All results below come from a machine-learned surrogate that estimates what the named method would give; none is a calculation or measurement. Some random noise has been added.

What does surrogate r2SCAN give for the segregation energy (final minus initial energy as the dopant leaves the semiconductor interior for the best interface site) of an interstitial Nb atom at the plane of contact between Zr$_{5}$Pb$_{3}$ and Si(100) (remark: an idealized interface)? about -2.3 eV.
In surrogate HSE06, the neutral binding energy (referenced to the two isolated neutral defects, positive if pairing is favoured) associated with one Sn atom in place of a host Mo atom and Li occupying one Mo site on neighbouring sites in MoS$_{2}$ monolayer is 0.7 eV.
Going by surrogate HSE06, the pair stabilization energy (energy saved by combining two neutral defects into a neutral complex) for the O adatom next to Be at a site normally held by Te in MoTe$_{2}$ monolayer should be 2.3 eV.
Q: What is the surrogate HSE06 binding energy (positive if they attract) (between neutral defects) for C on O's site next to F on O's site in theta-Al2O3 (C2/m)? A: about 3.1 eV.
Next is the S2V complex in diamond-cubic germanium after capturing one Na atom in an interstitial position, where surrogate HSE06 puts the neutral-interstitial binding energy at about 2.36 eV.
For C49-structured HfSi$_{2}$(101) coated with Al(111), with 1.1e15 N atoms per square centimetre at the boundary (remark: this method has passed no lab check, and failed one on pairs that react), the work of separation (relaxed separated slabs minus the joined interface, per unit area, with the impurity on its preferred side) expected from surrogate r²SCAN+rVV10 is 0.9 J/m^2.
